# Approximate values from a learned model for known or invented materials

Fm-3m LiI(100) on P63/mmc SrAgP(0001)
functional: ML-r2SCAN+rVV10 with HSE06 band edges
valence-band edge of LiI above that of SrAgP: -4.11 eV

tetragonal CaGeN2(001) with a trigonal HfS2(0001) overlayer
functional: ML-r2SCAN+rVV10 with HSE06 band edges
valence-band edge of HfS2 above that of CaGeN2: -0.13 eV

film of Na(110) on rutile-structured TiO2(100)
functional: ML-r2SCAN+rVV10
remark: this method failed a lab check
work of separation: 1.05 J/m^2

amorphous La0.51Ta0.49O1.257N0.489
functional: ML-r2SCAN+rVV10
remark: a learned potential made the glass
elastic modulus: 93 GPa

Nb2CS2/ML SnSe2 junction
functional: ML-r2SCAN+rVV10
rigid work of separation: 0.26 J/m^2

RaOs2F12 (P-4m2, tetragonal)
functional: ML-r2SCAN+rVV10
effective mass (holes): 25.2 mₑ

Ga(010)/ML PdS2 junction
functional: ML-r2SCAN+rVV10 with HSE06 band edges
remark: this method failed a lab check
E_c − E_F at the interface: 0.63 eV

PbHfO3/PbZr0.75Ti0.25O3 on PrScO3(001)
functional: an ML model of a dielectric-dependent hybrid + spin-orbit coupling
remark: this method failed a lab check
valence-band edge of PbHfO3 above that of PbZr0.75Ti0.25O3: -0.02 eV

MgCdZn2Se4(010) surface (P-1, triclinic)
functional: ML-r²SCAN
surface energy γ: 0.37 J/m^2

Ca3(PaS4)(PaO4) (P-1, triclinic), (001) face
functional: ML-r²SCAN
surface energy γ: 0.50 J/m^2

Ta3C(021) surface (Pmmn, orthorhombic)
functional: ML-r²SCAN
work function Φ: 4.26 eV

K2Pt3S4 (Fmmm, orthorhombic)
functional: ML-r2SCAN+rVV10
remark: without LO-TO splitting
top zone-centre optical mode: 367 cm-1

TiN(001) on TiSi(001) (FeB structure)
functional: ML-r2SCAN+rVV10
remark: this method failed a lab check
work of separation: 1.73 J/m^2

DyZr3NbN6 (Cmmm, orthorhombic)
functional: ML-r2SCAN, quasi-harmonic to first order
r²SCAN orientation-averaged coefficient of linear thermal expansion at room temperature: 7.4 10⁻⁶/K

two-layer Nb2Te
functional: ML-r2SCAN+rVV10
remark: this method failed a lab check
work of separation: 0.520 J/m^2

Sr2MoRe2O12 (C2/c, monoclinic)
functional: ML-PBEsol
modulus of elasticity in shear: 17.2 GPa

amorphous Ga50Sn33Si17 oxide
functional: ML-r²SCAN
remark: a learned potential made the glass
total dielectric constant (electronic + ionic): 11.1

BaLi3La5O10 (P4/mmm, tetragonal), O self-interstitial (O_i), in the growth environment that most promotes this defect
functional: ML-r2SCAN with HSE06 band edges
remark: further charges may be stable
defect formation energy with E_F halfway between the VBM and CBM: 0.28 eV

amorphous Si54Bi46 oxide
functional: ML-r2SCAN+rVV10
remark: a learned potential made the glass
elastic modulus: 56 GPa

amorphous 55Ga2O3·45ZnO
functional: ML-r2SCAN+rVV10
remark: a learned potential made the glass
material density: 5.25 g/cm3

BiLu0.5Sc0.5O3–Na0.5K0.5NbO3 heterointerface, strained to YGa0.25Lu0.75O3 (001)
functional: an ML model of a dielectric-dependent hybrid + spin-orbit coupling
remark: this method failed a lab check
valence-band edge of BiSc0.5Lu0.5O3 above that of K0.5Na0.5NbO3: 0.71 eV

film of Al(001) on TiO2-terminated SrTiO3(001)
functional: ML-r2SCAN+rVV10 with HSE06 band edges
E_c − E_F at the interface: 0.05 eV

Zn3FeO4 (Cm, monoclinic), T = 300 K
functional: ML-r2SCAN+U
isotopically pure lattice thermal conductivity: 24.3 W/(m·K)

NaCdAlP2 (P2/m, monoclinic), Na on the Cd site (NaCd), in the growth environment that most promotes this defect
functional: ML-r2SCAN with HSE06 band edges
remark: further charges may be stable
defect formation energy with E_F halfway between the VBM and CBM: 0.16 eV

Ba2AuN (R-3m, rhombohedral)
functional: ML-r2SCAN+rVV10
remark: without LO-TO splitting
top zone-centre optical mode: 342 cm-1

FeNSe (P2_1/c, monoclinic)
functional: ML-HSE06
predicted band gap: 1.09 eV

BiSbTe3 (R-3m)
functional: ML-r2SCAN0
remark: without LO-TO splitting
top zone-centre optical mode: 160 cm-1

BaZrN12 (Cmc21), at 300 K
functional: ML-r²SCAN
isotopically pure lattice thermal conductivity: 0.90 W/(m·K)

Si6Ge9Se20 (Fm-3m, cubic)
functional: ML-HSE06
electron effective mass m*: 0.48 mₑ

tetragonal PbTiO3(100) with a hexagonal Ru2B3(10-12) overlayer
functional: ML-r2SCAN+rVV10 with HSE06 band edges
remark: this method failed a lab check
E_c − E_F at the interface: 0.65 eV

PbSnO3/Sr0.5Pb0.5Zr0.5Hf0.5O3 on KTa0.75Sb0.25O3(001)
functional: an ML model of a dielectric-dependent hybrid + spin-orbit coupling
remark: this method failed a lab check
valence-band edge of PbSnO3 above that of Sr0.5Pb0.5Zr0.5Hf0.5O3: -0.34 eV

PbTiO3–KNb0.5Ta0.5O3 heterointerface, strained to La0.5Y0.5Al0.25Lu0.75O3 (001)
functional: an ML model of a dielectric-dependent hybrid + spin-orbit coupling
remark: this method failed a lab check
conduction-band edge of KTa0.5Nb0.5O3 above that of PbTiO3: -0.12 eV